# A fitted model's guesses for known or invented materials

Within ML-r2SCAN+rVV10 with HSE06 band edges, Bi(0001) on KBr(001) (rock salt structure) is found to have an electron barrier of 2.82 eV.
the interface of InP0.9375As0.0625 with gallium arsenide (substrate: In0.1875Al0.8125P(001)) was studied in ML-HSE06+SOC (remark: this method failed a lab check), where its electron barrier from the first layer into the second equals 0.26 eV.
the Ca1 Te1 (10-13) surface (P6_422) (from the bulk band edges) was studied in ML-r2SCAN+rVV10, where its ionization potential equals 4.73 eV.
Ni1 Pt3 Ru2 (C2/m) was studied in ML-r2SCAN, where its estimated band gap equals 0.00 eV.